Within ML-HSE06+SOC, the CdSe/InGaAs (In fraction 0.5) heterojunction grown on InP(110) (remark: this method failed a lab check) is found to have a VBO (CdSe − In₀.₅Ga₀.₅As) of -0.69 eV.
the AlAsP (P fraction 0.5)/Si heterojunction grown on In₀.₆₈₇₅Ga₀.₃₁₂₅P(001) was studied in ML-HSE06+SOC (remark: this method failed a lab check), where its VBO (AlAs₀.₅P₀.₅ − Si) equals -0.55 eV.
Within ML-HSE06+SOC, the HgCdS (Hg fraction 0.375)/In₀.₃₁₂₅Al₀.₂₅Ga₀.₄₃₇₅As heterojunction grown on Hg₀.₃₇₅Cd₀.₆₂₅S(001) (remark: this method failed a lab check) is found to have a VBO (Hg₀.₃₇₅Cd₀.₆₂₅S − In₀.₃₁₂₅Al₀.₂₅Ga₀.₄₃₇₅As) of -0.93 eV.
Within ML-HSE06+SOC, the In₀.₂₅Ga₀.₇₅As₀.₆₈₇₅Sb₀.₃₁₂₅/InP heterojunction grown on InP(110) (remark: this method failed a lab check) is found to have a VBO (In₀.₂₅Ga₀.₇₅As₀.₆₈₇₅Sb₀.₃₁₂₅ − InP) of 0.77 eV.
Within ML-HSE06+SOC, the In₀.₁₂₅Al₀.₃₁₂₅Ga₀.₅₆₂₅As/SiGe (Ge fraction 0.21875) heterojunction grown on Ge(110) (remark: this method failed a lab check) is found to have a VBO (In₀.₁₂₅Al₀.₃₁₂₅Ga₀.₅₆₂₅As − Si₀.₇₈₁₂₅Ge₀.₂₁₈₇₅) of -0.16 eV.
GaAs0.9375P0.0625/Cd0.3125Mg0.6875S on GaAs(001) was studied in ML-HSE06+SOC (remark: this method failed a lab check), where its VBO (GaAs₀.₉₃₇₅P₀.₀₆₂₅ − Cd₀.₃₁₂₅Mg₀.₆₈₇₅S) equals 2.10 eV.
the In₀.₈₇₅Ga₀.₁₂₅As₀.₄₃₇₅P₀.₅₆₂₅/In₀.₅Al₀.₃₁₂₅Ga₀.₁₈₇₅P heterojunction grown on InP(001) was studied in ML-HSE06+SOC (remark: this method failed a lab check), where its VBO (In₀.₈₇₅Ga₀.₁₂₅As₀.₄₃₇₅P₀.₅₆₂₅ − In₀.₅Al₀.₃₁₂₅Ga₀.₁₈₇₅P) equals 0.23 eV.
Within ML-HSE06+SOC, Zn0.25Cd0.75Se/Hg0.25Cd0.5625Mg0.1875Se on InP(001) (remark: this method failed a lab check) is found to have a VBO (Zn₀.₂₅Cd₀.₇₅Se − Hg₀.₂₅Cd₀.₅₆₂₅Mg₀.₁₈₇₅Se) of -0.06 eV.
the SiGe (Ge fraction 0.75)/SiGe (Ge fraction 0.5) heterojunction grown on Si₀.₆₈₇₅Ge₀.₃₁₂₅(001) was studied in ML-HSE06+SOC (remark: this method failed a lab check), where its VBO (Si₀.₂₅Ge₀.₇₅ − Si₀.₅Ge₀.₅) equals 0.28 eV.
Within ML-HSE06+SOC, the ZnCdSe (Zn fraction 0.6875)/InAlAs (In fraction 0.5) heterojunction grown on Ge(110) (remark: this method failed a lab check) is found to have a VBO (Zn₀.₆₈₇₅Cd₀.₃₁₂₅Se − In₀.₅Al₀.₅As) of -0.75 eV.
GaAs0.8125P0.1875/GaAs0.4375P0.5625 on GaAs0.0625P0.9375(001) was studied in ML-HSE06+SOC (remark: this method failed a lab check), where its VBO (GaAs₀.₈₁₂₅P₀.₁₈₇₅ − GaAs₀.₄₃₇₅P₀.₅₆₂₅) equals 0.25 eV.
Within ML-HSE06+SOC, the In₀.₃₇₅Ga₀.₆₂₅As₀.₁₂₅Sb₀.₈₇₅/In₀.₅Al₀.₄₃₇₅Ga₀.₀₆₂₅As heterojunction grown on AlP(001) (remark: this method failed a lab check) is found to have a VBO (In₀.₃₇₅Ga₀.₆₂₅As₀.₁₂₅Sb₀.₈₇₅ − In₀.₅Al₀.₄₃₇₅Ga₀.₀₆₂₅As) of 1.30 eV.